HfMnPt6 [No. 212] | ML-r2SCAN | 400–700 nm absorption cross section per volume of a sphere in water in the small-particle limit 8.9 μm²/μm³
Mg6SnBi2 [No. 71] | ML-r2SCAN+rVV10 | 400–700 nm absorption cross section per volume of a sphere in water in the small-particle limit 9 μm²/μm³